Neural-network predictions for possibly hypothetical materials:

an ML model of the study of adsorption in HSE06 (starting from r2SCAN's structures) predicts that a (0001) slab of Mn2As [#189] has an adsorption energy of C by HSE06 of 2.5 eV.
ML-RPBE predicts that a (102) slab of La2ThAlC [#123] has an adsorption energy of N by RPBE of -2.1 eV.
ML-DFT (r2SCAN) predicts that a (201) slab of Sc4AuAlC2 [#65] has an adsorption energy of O by r2SCAN of -3.0 eV.
an ML model of the study of adsorption in HSE06 (starting from r2SCAN+rVV10's structures) gives a (201) slab of HfAc2Ge2 [#127] an adsorption energy of C by HSE06 of 1.6 eV.
an ML model of the study of adsorption in HSE06 (starting from r2SCAN's structures) predicts that a (221) slab of AlRh3 [#221] has an adsorption energy of H by HSE06 of -0.7 eV.
an ML model of the study of adsorption in HSE06+D4 (starting from r2SCAN's structures) gives a (121) slab of Cs2MnSe2 [#72] an adsorption energy of CH3 by HSE06+D4 of 1.7 eV.
an ML model of the study of adsorption in HSE06 (starting from r2SCAN's structures) gives a (100) slab of Cs4UGe8O20 [#14] an adsorption energy of H by HSE06 of -0.4 eV.
ML-RPBE gives the (101) surface of Y2AuAl6Si4 [Cmmm] an adsorption energy of H by RPBE of -0.3 eV.
ML-DFT (r2SCAN) gives a (11-21) slab of TmScIn [#189] an adsorption energy of H by r2SCAN of -1.3 eV.
ML-DFT (r2SCAN) predicts that a (110) slab of CoAlCrS4 [#91] has an adsorption energy of H by r2SCAN of -0.1 eV.
ML-DFT (r2SCAN) predicts that a (20-21) slab of Zr3AlCr8Ga6N6 [#187] has an adsorption energy of NH3 by r2SCAN of -1.1 eV.
ML-DFT (r2SCAN) predicts that a (110) slab of Ru5Ti3 [#65] has an adsorption energy of H2O by r2SCAN of -0.8 eV.
ML-RPBE predicts that a (0001) slab of Sb2InS4 [#166] has an adsorption energy of CO by RPBE of 0.0 eV.
ML-BEEF-vdW, on RPBE's structures predicts that the (100) surface of Ba2HgPdO4 [P4/mmm] has an adsorption energy of O by BEEF-vdW of 2.0 eV.
ML-RPBE predicts that the (001) surface of BiSc2O2 [I4/mmm] has an adsorption energy of O by RPBE of -0.6 eV.
ML-DFT (r2SCAN) predicts that a (010) slab of Mn2Pt3Cu [#65] has an adsorption energy of OH by r2SCAN of -0.3 eV.
an ML model of the study of adsorption in HSE06+D4 (starting from r2SCAN's structures) gives a (101) slab of Hf3Ta2P10N5 [#129] an adsorption energy of CO by HSE06+D4 of -1.4 eV.
an ML model of the study of adsorption in HSE06 (starting from r2SCAN+rVV10's structures) predicts that a (101) slab of PdIrO4 [#109] has an adsorption energy of S by HSE06 of -0.3 eV.
an ML model of the study of adsorption in HSE06+D4 (starting from r2SCAN's structures) gives a (110) slab of UPd2In2 [#59] an adsorption energy of H by HSE06+D4 of -0.5 eV.
an ML model of the study of adsorption in HSE06+D4 (starting from r2SCAN+rVV10's structures) predicts that a (001) slab of InCoAl4 [#51] has an adsorption energy of O by HSE06+D4 of -1.0 eV.
ML-DFT (r2SCAN) predicts that a (10-10) slab of Ba3GeC2 [#194] has an adsorption energy of F by r2SCAN of -2.6 eV.
an ML model of the study of adsorption in HSE06+D4 (starting from r2SCAN+rVV10's structures) predicts that the (102) surface of IrPdGe2 [P21/m] has an adsorption energy of S by HSE06+D4 of -1.0 eV.
ML-RPBE gives a (116) slab of Zr4TaIn3 [#139] an adsorption energy of H by RPBE of -1.1 eV.
an ML model of the study of adsorption in HSE06 (starting from r2SCAN's structures) predicts that the (102) surface of Sr7Co7Sn22Pd [P4/mmm] has an adsorption energy of O by HSE06 of -0.3 eV.